# ML estimates for known or invented materials (not simulated directly)

ML-DFT-r2SCAN predicts that YPS in P2_13 has an electron polaron binding energy of 36 meV.